Output of a DFT surrogate for materials that may not exist (not simulated directly):

ML-r2SCAN gives the (101) surface plane of CuZrGe in Pnma a workfunction of 4.3 eV.